Surrogate-model predictions (not simulated directly).

We ran ML-r2SCAN+rVV10 with HSE06 band edges on a film of TiAl₃(112) on monoclinic Al₂O₃(100) (remark: this method failed a lab check) and found that its electron Schottky barrier is 2.21 eV.
We ran ML-r2SCAN on Co₂Sc₄Sb₃As (space group No. 107) and found that its estimated band gap Eg is 0.00 eV.
When MgLa₅ (space group No. 12) is calculated with ML-r2SCAN, the enthalpy of formation is -0.02 eV atom⁻¹.
We ran ML-r2SCAN on the a-HfO₂–BeTi interface (remark: a learned potential made the glass) and found that its unrelaxed W_sep is 3.90 J/m².
When PdTl₃F₆ (space group No. 14) is calculated with ML-r2SCAN, the estimated band gap Eg is 1.14 eV.
When a-N₀.₄₇Mo₀.₄₄H₀.₀₉ (mass density 2.869 g cm⁻³) is calculated with ML-r2SCAN+rVV10 (remark: a learned potential made the glass), the formation energy is -0.20 eV atom⁻¹.
When a-As₀.₄₃Se₀.₃₁P₀.₂₆ is calculated with ML-r2SCAN with HSE06's shift (remark: a learned potential made the glass; this method failed a lab check), the estimated Tauc bandgap Eg is 1.18 eV.
We ran ML-r2SCAN on the (10-11) surface of Ir2In5 (space group P63/mmc) and found that its γ_surf is 0.95 J/m².
We ran ML-r2SCAN on Zr₂Sc₃P₉Pd₂₁Au₄ (space group No. 99) and found that its room-temperature resistivity is 48 uOhm cm.
When bilayer FeBr₃ is calculated with ML-r2SCAN+rVV10 (remark: this method failed a lab check), the reversible work of separation per unit interface area is 0.202 J/m².
We ran ML-HSE06 with spin-orbit coupling where it matters, over all directions on Y3VO7 (space group Cmcm) and found that its electron band mass is 2.26 m_e.
When BaHf0.25Sn0.75O3/LaAl0.5Y0.5O3 on Ca0.5Pb0.5HfO3(001) is calculated with an ML model of a dielectric-dependent hybrid+SOC (remark: this method failed a lab check), the valence band offset ΔEv (positive if lower in LaAl₀.₅Y₀.₅O₃) is -0.62 eV.
We ran ML-r2SCAN on BiY₃C (space group No. 63) and found that its shear modulus μ is 47.7 GPa.
We ran an ML model of the study of adsorption in HSE06+D4 (starting from r2SCAN's structures) on CdAg₄Si₂S₇ (010) (space group No. 9) and found that its energy of adsorption of hydrogen from D4-corrected HSE06 is 0.10 eV.
We ran ML-HSE06+SOC on the In₀.₁₈₇₅Al₀.₁₂₅Ga₀.₆₈₇₅As/AlAs₀.₂₅Sb₀.₇₅ interface grown on InAs(001) (remark: this method failed a lab check) and found that its conduction band offset ΔEc (positive if lower in In₀.₁₈₇₅Al₀.₁₂₅Ga₀.₆₈₇₅As) is 0.98 eV.
We ran ML-r2SCAN on V₂SrO₆ (101̄) (space group No. 12) and found that its ionization potential (IP) is 7.45 eV.